Estimated by a model fitted to DFT

The Y–C complex (Y_Ga–C_N) in wurtzite gallium nitride [P6₃mc] was studied in ML-predicted HSE06 (remark: shallow levels aren't counted), where its (+5/+3) thermodynamic transition level above the valence band edge equals 0.03 eV.
Within ML-estimated HSE06, interstitial N diffusion in α-quartz germanium dioxide (neutral charge state) is found to have a migration barrier of 1.44 eV.